Estimated by a model fitted to DFT

ML-r2SCAN+rVV10 gives the TiW(100) (Fd-3m) [bcc (100)]/LaMg3(111) (Fm-3m) interface a work of separation of 2.43 J/m².
ML-r2SCAN+rVV10 predicts that the Nb2AlC(0001) (P63/mmc)/Cu2HgGeS4(110) (I-42m) interface (remark: this method failed a lab check: work of separation) has a work of separation of 3.22 J/m².
ML-r2SCAN+rVV10 gives the PrH2(111) (Fm-3m)/BaAu2P4(001) (Fddd) interface (remark: this method failed a lab check: work of separation) a work of separation of 1.63 J/m².
ML-r2SCAN+rVV10 predicts that the Pb(100) (Fm-3m)/NbP(001) (I41md) interface has a work of separation of 2.5 J/m².
ML-r2SCAN+rVV10 predicts that W2B(101) with a Cu3Au(111) overlayer (remark: this method has passed no lab check, and failed one on pairs that react) has a work of separation of 3.76 J/m².
ML-r2SCAN+rVV10 gives the Al(111) (Fm-3m)/SiO2(100) (I-42d) interface (remark: this method failed a lab check: work of separation) a work of separation of 1.9 J/m².
ML-r2SCAN+rVV10 predicts that the BaBr2(100) (Pnma)/Ge(111) (Fd-3m) interface has a work of separation of 0.56 J/m².
ML-r2SCAN+rVV10 predicts that Fm-3m PtIn2(111) on C2/c ZrMo2O8(20-1) (remark: this method failed a lab check: work of separation) has a work of separation of 0.71 J/m².
ML-r2SCAN+rVV10 gives the RhSi(100) (P213)/Ni3Si(100) (Pm-3m) interface a work of separation of 5.01 J/m².
ML-r2SCAN+rVV10 predicts that the HoTl(111) (Pm-3m)/CoPt(001) (P4/mmm) interface has a work of separation of 3.71 J/m².
ML-r2SCAN+rVV10 gives the WSi2(001) (I4/mmm)/Sr3SiO(010) (Pnma) interface (remark: this method failed a lab check: work of separation) a work of separation of 1.93 J/m².
ML-r2SCAN+rVV10 gives the KNbO3(010) (Amm2)/Na2O(110) (Fm-3m) interface a work of separation of 1.63 J/m².
ML-r2SCAN+rVV10 predicts that the C(0001) (P63/mmc)/PbBrF(001) (P4/nmm) interface (remark: this method failed a lab check: work of separation) has a work of separation of 0.24 J/m².
ML-r2SCAN+rVV10 predicts that P4/mmm TiAl(101) on Fm-3m CdO(100) (remark: this method failed a lab check: work of separation) has a work of separation of 3.08 J/m².
ML-r2SCAN+rVV10 predicts that the NbGe2(10-11) (P6222)/YB4(100) (P4/mbm) interface has a work of separation of 2.13 J/m².
ML-r2SCAN+rVV10 gives the TaC(100) (Fm-3m)/Cu2HgSiTe4(001) (I-42m) interface (remark: this method failed a lab check: work of separation) a work of separation of 1.11 J/m².
ML-r2SCAN+rVV10 predicts that P63/mmc Re(10-10) on I4/mcm BaTe2(100) (remark: this method failed a lab check: work of separation) has a work of separation of 1.98 J/m².
ML-r2SCAN+rVV10 gives the YAg(111) (Pm-3m)/Ru(10-11) (P63/mmc) interface a work of separation of 3.34 J/m².
ML-r2SCAN+rVV10 gives the Mo2GaC(10-10) (P63/mmc)/NiAl(110) (Pm-3m) interface a work of separation of 2.14 J/m².
ML-r2SCAN+rVV10 gives the TiAl3(112) (I4/mmm)/Cu2ZnGeS4(001) (I-42m) interface (remark: this method failed a lab check: work of separation) a work of separation of 1.48 J/m².
ML-r2SCAN+rVV10 gives the Ag3Sn(100) (Pmmn)/SrMg2As2(0001) (P-3m1) interface (remark: this method failed a lab check: work of separation) a work of separation of 0.94 J/m².
ML-r2SCAN+rVV10 gives P-6m2 ZrTe(11-20) on Cmcm YGe3(010) a work of separation of 1.8 J/m².
ML-r2SCAN+rVV10 gives the SrTe(100) (Fm-3m)/AgTaF6(001) (P42/mcm) interface a work of separation of 0.92 J/m².
ML-r2SCAN+rVV10 predicts that the Sn(100) (I41/amd)/CuRhO2(10-11) (R-3m) interface (remark: this method failed a lab check: work of separation) has a work of separation of 2.08 J/m².